Estimated by a model fitted to DFT

formula & method & work of separation [J/m²] \\
\hline
cubic MgAu(111)/orthorhombic Ru₅Si₃(010) interface & ML-predicted r²SCAN+rVV10 & 2.94 \\